Estimates for ideal, clean interfaces

[ML-predicted r²SCAN+rVV10] P2_1/c lead sesquioxide (10-1) with a Pnma AlO2H(100) overlayer: W_sep = 0.76 J/m^2
[ML-predicted r²SCAN+rVV10] Fm-3m Pt(111) on R-3c IrF3(01-12) (remark: this method failed a lab check: work of separation): W_sep = 1.25 J/m^2
[ML-predicted r²SCAN+rVV10] I4/mmm titanium trialuminide (112) with a P4/mmm NbIr(101) overlayer: W_sep = 4.36 J/m^2
[ML-predicted r²SCAN+rVV10] Pm-3m tetrairon nitride (111) with a Pm-3m TmTl(110) overlayer: W_sep = 3.02 J/m^2
[ML-predicted r²SCAN+rVV10] P-3m1 praseodymium oxysulfide (0001) with a P2_13 PdGa(100) overlayer (remark: this method failed a lab check: work of separation): W_sep = 0.97 J/m^2
[ML-predicted r²SCAN+rVV10] R-3c calcium carbonate (10-14) with a P4/mmm NbRu(101) overlayer (remark: this method failed a lab check: work of separation): W_sep = 1.09 J/m^2
[ML-predicted r²SCAN+rVV10] Fm-3m Rh(111) on P63/mmc AuSn(10-10): W_sep = 2.62 J/m^2
[ML-predicted r²SCAN+rVV10] Fd-3m dititanium carbide (110) with a P6_3/mmc dysprosium(0001) overlayer: W_sep = 3.46 J/m^2
[ML-predicted r²SCAN+rVV10] R-3m RbSmO2(10-11) with an I4/m Nb5Se4(110) overlayer (remark: this method failed a lab check: work of separation): W_sep = 0.76 J/m^2
[ML-predicted r²SCAN+rVV10] P-6m2 zirconium monotelluride (10-10) with a P2_1/c Pd7Se2(001) overlayer: W_sep = 1.37 J/m^2
[ML-predicted r²SCAN+rVV10] Fm-3m sodium bromide (100) with a Cmcm CaTi2O4(001) overlayer (remark: this method failed a lab check: work of separation): W_sep = 0.62 J/m^2
[ML-predicted r²SCAN+rVV10] R-3m RbSmO2(10-14) with an I4/mcm thallium monoselenide (100) overlayer: W_sep = 0.74 J/m^2
[ML-predicted r²SCAN+rVV10] R-3 manganese titanate (0001) with a P6_3/mmc AlTi4N3(0001) overlayer (remark: this method failed a lab check: work of separation): W_sep = 3.45 J/m^2
[ML-predicted r²SCAN+rVV10] Fm-3m Ar(111) on R3m KBrO3(11-20): W_sep = 0.11 J/m^2
[ML-predicted r²SCAN+rVV10] Im-3m Ta(110) on P63/mmc Ru(10-11): W_sep = 6.11 J/m^2
[ML-predicted r²SCAN+rVV10] P-3m1 Co2AlSi2(0001) with a Fm-3m Co2MnSi(111) overlayer: W_sep = 5.46 J/m^2